Machine-learning estimates for materials that may not exist (not simulated directly)

compound & symmetry & theory & S-wave velocity V$_{S}$ [km s⁻¹] \\
\hline
tetragonal Y2FeCoGe2Pd7 & No. 119 & ML-r²SCAN & 2.2 \\
Y$_{2}$Hf$_{4}$Ga$_{3}$Ge$_{3}$ & No. 164 & ML-r²SCAN & 2.7 \\
Sr$_{3}$Ga$_{4}$In$_{4}$ & No. 71 & ML-r²SCAN & 2.1 \\
CaGeSi & No. 74 & ML-r²SCAN & 3.2 \\
LuZn$_{2}$Cu$_{4}$Sn$_{3}$Au$_{2}$ & No. 160 & ML-r²SCAN & 1.7 \\
Ta$_{3}$Ti$_{3}$Ni$_{8}$Mo$_{2}$P$_{8}$ & No. 164 & ML-r2SCAN+rVV10 & 3.5 \\
C$_{12}$H$_{14}$BiBr$_{5}$Rh$_{2}$ & No. 14 & ML-r2SCAN+rVV10 & 1.4 \\
Sc11Al6Zn3Ga8Ni3Ir7 & Amm2 & ML-r²SCAN & 2.7 \\
Sr$_{5}$BiZn$_{2}$O$_{10}$ & No. 139 & ML-r2SCAN+U & 3.0 \\
Nb$_{3}$Rh$_{7}$ & No. 12 & ML-r2SCAN+rVV10 & 3.3 \\
CrPt6Ge & P4/mmm & ML-r²SCAN & 1.9 \\
CuIrAgSi & No. 216 & ML-r²SCAN & 1.7 \\
ordered Sr$_{1.5}$Ca$_{1.5}$Ag$_{8}$ & No. 157 & ML-r²SCAN & 1.7 \\
Zr6RuZn & I4/mmm & ML-r²SCAN & 2.6 \\
LaFe4Sn3BiPd5 & C2/m & ML-r²SCAN & 1.8 \\
Ba$_{2}$CaGe$_{2}$ & No. 166 & ML-r²SCAN & 1.7 \\